These calculated values have been blurred a little, so none is exact

approximate HSE06 predicts that a complex of As on the Si site and C substituting for O in α-quartz SiO2 in P3221 (remark: As_Si–C_O can rearrange into a lower defect) has a binding energy (positive if they attract) (As_Si(0) + C_O(0) → As_Si–C_O(0)) of 2.99 eV.

approximate HSE06 predicts that the Hf_Si-O_i pair in β-Si3N4 has a binding energy (positive if they attract) (between neutral defects) of 0.61 eV.